## hexagonal K9Mn2Cl13 (space group P-6)
ML-r2SCAN+U results
magnon bandwidth: 0.54 meV